# Surrogate-model predictions

With ML-r2SCAN with HSE06's shift, we obtain for Te$_{84}$Zr$_{16}$ glass (remark: a learned potential made the glass; this method failed a lab check) an estimated Tauc gap of 0.73 eV.